Estimated by a model fitted to DFT

| Formula | Space group | System | Method | Migration barrier [eV] |
|---|---|---|---|---|
| Si | Fd-3m | Zn migration by the vacancy mechanism, diamond-cubic, on Si's site, paired with a vacancy of Si, charge -1 | surrogate DFT (r2SCAN) | 1.27 |
| zinc-blende GaSb | - | Biᵢ diffusion, +1 charge state | estimated DFT (r2SCAN) | 1.15 |
| 4H-SiC | - | diffusion of the Co_Si-V_Si complex, -2 charge state | ML-estimated DFT (r2SCAN) | 3.11 |
| zinc-blende ZnTe | - | Hfᵢ diffusion, +4 charge state | ML-predicted hybrid DFT (HSE06) | 1.67 |
| zircon-type ZrSiO₄ | - | Znᵢ diffusion, +2 charge state | surrogate DFT (r2SCAN) | 0.08 |
| bcc Nb | - | Fᵢ diffusion | surrogate DFT (r2SCAN) | 0.77 |
| rutile TiO₂ | - | Cuᵢ diffusion, +3 charge state | ML-DFT (r2SCAN) | 0.44 |
| zinc-blende BAs | - | diffusion of the Na_B-V_B complex, +1 charge state | ML-predicted hybrid DFT (HSE06) | 3.71 |
| wurtzite AlN | - | Bᵢ diffusion, +1 charge state | estimated DFT (r2SCAN) | 1.25 |
| bixbyite In₂O₃ | - | Niᵢ diffusion, neutral | surrogate DFT (r2SCAN) | 1 |
| fcc Rh | - | diffusion of the F_Rh-V_Rh complex | estimated DFT (r2SCAN) | 1.02 |
| monoclinic ZrO₂ | - | Cdᵢ diffusion, neutral | ML-predicted DFT (r2SCAN) | 2.1 |
| rutile GeO₂ | - | diffusion of the Cd_Ge-V_Ge complex, -6 charge state | ML-DFT (r2SCAN) | 2.43 |
| bixbyite Y₂O₃ | - | Seᵢ diffusion, -2 charge state | ML-predicted DFT (r2SCAN) | 1.59 |
| fcc Ag | - | diffusion of the Ta_Ag-V_Ag complex | ML-DFT (r2SCAN) | 0.7 |
| MoS2 | P63/mmc | Ru migration by the interstitial mechanism, bulk 2H, charge +1 | ML-predicted hybrid DFT (HSE06) | 1.16 |
| Si2N2O | Cmc21 | Cu migration by the interstitial mechanism, orthorhombic, charge -1 | estimated hybrid DFT (HSE06) | 0.41 |
| WC-type TaN | - | diffusion of the Ge_N-V_N complex | ML-predicted DFT (r2SCAN) | 5.27 |
| CaF2 | Fm-3m | Si migration by the interstitial mechanism, fluorite-type, charge +4 | ML-estimated DFT (r2SCAN) | 2.45 |
| WSe2 | P63/mmc | H migration by the interstitial mechanism, bulk 2H, charge -1 | estimated DFT (r2SCAN) | 0.97 |
| orthorhombic YF₃ | - | Nbᵢ diffusion, +3 charge state | ML-estimated DFT (r2SCAN) | 1.9 |
| zinc-blende BN | - | Brᵢ diffusion, -1 charge state | ML-DFT (r2SCAN) | 2.54 |
| orthorhombic NiSi | - | diffusion of the Cl_Si-V_Si complex | estimated DFT (r2SCAN) | 1.58 |
| wurtzite GaN | - | Wᵢ diffusion, neutral | ML-estimated hybrid DFT (HSE06) | 1.66 |
| zinc-blende GaP | - | Ptᵢ diffusion, neutral | surrogate hybrid DFT (HSE06) | 0.66 |
| ordered ferroelectric Hf₀.₅Zr₀.₅O₂ | - | Feᵢ diffusion, +2 charge state | ML-DFT (r2SCAN) | 2.59 |
| β-Ga₂O₃ | - | Hᵢ diffusion, -1 charge state | estimated hybrid DFT (HSE06) | 0.91 |
| rhombohedral YOF | - | Asᵢ diffusion, -1 charge state | ML-predicted DFT (r2SCAN) | 1.16 |
| polar orthorhombic HfO₂ | - | Mgᵢ diffusion, neutral | ML-predicted DFT (r2SCAN) | 1.79 |
| rock-salt MgO | - | Ptᵢ diffusion, neutral | estimated DFT (r2SCAN) | 0.69 |
| Y3Al5O12 | Ia-3d | Nb migration by the interstitial mechanism, garnet, charge +3 | ML-hybrid DFT (HSE06) | 1.44 |
| zircon-type HfSiO₄ | - | diffusion of the N_O-V_O complex, neutral | ML-predicted hybrid DFT (HSE06) | 3.35 |